According to ML-r²SCAN+rVV10, Sn2Sc2Se5 (0001) (space group No. 164) has a VBM depth below vacuum of 5.54 eV.
At the ML-r²SCAN level, the (011) surface of Sr3La2P4 (space group P212121) shows a VBM depth below vacuum of 3.28 eV.
At the ML-r²SCAN+rVV10 level, MgLi2I4 (110) (space group No. 65) shows a VBM depth below vacuum of 6.43 eV.
At the ML-r²SCAN level, V3Ca2RbO10 (001) (space group No. 123) shows a VBM depth below vacuum of 5.06 eV.
According to ML-r²SCAN, the (010) surface of Mg3BeTe4 (space group Pmn21) has a VBM depth below vacuum of 5.96 eV.
According to ML-r²SCAN, the (100) surface of RbSrCuGeSe4 (space group I-4) has a VBM depth below vacuum of 4.94 eV.
At the ML-r²SCAN level, AgTl4NaC4O12 (010) (space group No. 11) shows a VBM depth below vacuum of 5.46 eV.
At the ML-r²SCAN level, the (115) surface of RbLaTa2O7 (space group P4/mmm) shows a VBM depth below vacuum of 5.94 eV.
At the ML-r²SCAN level, CdTl2SiSe4 (10-10) (space group No. 186) shows a VBM depth below vacuum of 4.90 eV.
According to ML-r²SCAN, the (001) surface of Sn2SiS4 (space group P21/m) has a VBM depth below vacuum of 5.49 eV.
According to ML-r²SCAN+rVV10, B3 CaSe (110) has a VBM depth below vacuum of 5.41 eV.
According to ML-r²SCAN+rVV10, the (10-1) surface of Na10Tl5In2GaSe12 (space group C2/c) has a VBM depth below vacuum of 4.47 eV.
According to ML-r²SCAN+rVV10, LiVO4H2 (40-1) (space group No. 5) has a VBM depth below vacuum of 7.56 eV.
At the ML-r²SCAN level, the (001) surface of CaGeN2 (space group P212121) shows a VBM depth below vacuum of 4.24 eV.
According to ML-r²SCAN, Cr2Ni6O9 (2-1-12) (space group No. 162) has a VBM depth below vacuum of 4.53 eV.
According to ML-r²SCAN+rVV10, the (0001) surface of PrHBr2 (space group P63/mmc) (remark: 4f levels left out) has a VBM depth below vacuum of 7.29 eV.
According to ML-r²SCAN, HgBaO2 (101) (space group No. 62) has a VBM depth below vacuum of 4.21 eV.
At the ML-r²SCAN+U level, Cu5O4 (051) (space group No. 47) shows a VBM depth below vacuum of 5.61 eV.
According to ML-r²SCAN+U, Ge2VO4 (201) (space group No. 12) has a VBM depth below vacuum of 4.94 eV.
At the ML-r²SCAN+rVV10 level, BeMg2TeSe2 (11-20) (space group No. 156) shows a VBM depth below vacuum of 5.80 eV.
At the ML-r²SCAN level, SrSb2S4 (010) (space group No. 70) shows a VBM depth below vacuum of 5.07 eV.
At the ML-r²SCAN level, Mn3ClF5 (010) (space group No. 8) shows a VBM depth below vacuum of 5.73 eV.
According to ML-r²SCAN+rVV10, YbCaH2Cl2 (001) (space group No. 99) has a VBM depth below vacuum of 2.91 eV.
According to ML-r²SCAN, Cu2H3Ga2S2I6 (001) (space group No. 2) has a VBM depth below vacuum of 5.81 eV.